All values below are estimates from a machine-learned model of what the named method would give, not calculations or measurements. Some random noise has been added.

The ML-estimated HSE06 defect-pair binding energy (all species neutral, positive for attraction) for one Se atom in place of a host O atom and the Pt_Ti substitutional defect on neighbouring sites in rutile TiO2 is 1.53 eV.
Method: ML-estimated HSE06; property: neutral-pair binding energy; structure: interstitial Ta directly beside one Cr atom in an interstitial position in θ-Al2O3; value: 2.41 eV.
Based on ML-estimated HSE06, the pair dissociation energy (energy needed to split the neutral pair into isolated neutral defects) for the N_O substitutional defect in the first coordination shell of the Cu_Hf substitutional defect in hafnon, HfSiO4 is estimated at about 1.3 eV.
The short answer is that the ML-estimated HSE06 binding energy (cost of moving the two defects far apart, all species neutral) for zinc-blende InP with Sb substituting for In sitting right next to an extra Mo atom between lattice sites is 1.0 eV.
In this work, the pair binding energy for a pair of adjacent defects in fluorite CaF2 comprising interstitial Zn and Na substituting for Ca (remark: all defects neutral) at the ML-estimated HSE06 level is about 7.8 eV.
The pair stabilization energy (energy saved by combining two neutral defects into a neutral complex) obtained with ML-estimated HSE06 for the Mn_Sn substitutional defect and interstitial F side by side in rutile SnO2 is about 1.88 eV.
The ML-estimated HSE06 binding energy (drop in energy from two distant neutral defects to one neutral pair) for a single Pd interstitial immediately neighbouring the B interstitial in HfO2 (Pca21) is 1.8 eV.
Applied to the first-neighbour pair formed by one W atom in an interstitial position and Na on the W sublattice in WSe2 (P63/mmc), ML-estimated HSE06 gives the pair binding energy (energy of the isolated neutral defects minus that of the neutral pair) as 2.15 eV.
The ML-estimated HSE06 pair binding energy for substitutional Sb on the O site and a single Ta atom replacing Zr side by side in monoclinic ZrO2 (remark: all defects neutral) is 1.90 eV.
Question: For BeO with one Li atom in an interstitial position sitting right next to S at a site normally held by O, what is the pair binding strength (energy by which the neutral pair lies below its separate neutral constituents) in ML-estimated HSE06? Answer: about 0.2 eV.
As for zircon, ZrSiO4 with the Se_O substitutional defect sitting right next to the O vacancy, the binding energy (separated minus paired, all defects neutral) with ML-estimated HSE06 comes out at about 0.8 eV.
